These calculated values have been blurred a little, so none is exact

With approximate HSE06, we obtain for a nearest-neighbor pair of titanium on the magnesium site and boron substituting for magnesium in MgO (Fm-3m) (remark: B_Mg–Ti_Mg can rearrange into a lower defect) a ε(+1/0) measured down from the conduction band edge of 0.99 eV.
With approximate HSE06, we obtain for one H atom in an interstitial position immediately neighbouring Sb occupying one Si site in SiGe, ordered as zinc blende (the real alloy is random) (remark: Sb_Si–H_i(0) can rearrange into a lower defect; Sb_Si–H_i can rearrange into a lower defect) a CBM-referenced depth of ε(+2/0) of 1.02 eV.
Calculations on F occupying one O site directly beside N on the O sublattice in rhombohedral LaAlO3 with approximate HSE06 (remark: the host may rearrange around F_O–N_O(+3)) yield a +4/+3 thermodynamic level below the CBM of 4.27 eV.
Calculations on Mg on Zr's site next to Sr on Zr's site in monoclinic ZrO2 (P21/c) with approximate HSE06 (remark: the host may rearrange around Mg_Zr–Sr_Zr(-2)) yield a E_C − ε(-2/-4) of 3.23 eV.
With approximate HSE06, we obtain for a nearest-neighbor pair of W replacing a Mo atom and Cl in place of one S atom in bulk 2H-MoS2 a +1/0 thermodynamic level below the CBM of 0.62 eV.
With approximate HSE06, we obtain for the first-neighbour pair formed by the V_O defect and Nb at a site normally held by Hf in monoclinic HfO2 a transition level below conduction band (+3/+2) of 2.93 eV.